Surrogate-model predictions

When N on O's site next to N on O's site in monoclinic HfO2 (space group P21/c) is calculated with ML-predicted HSE06 (remark: shallow levels aren't counted), the ε(+3/+2) above the valence band maximum is 2.03 eV.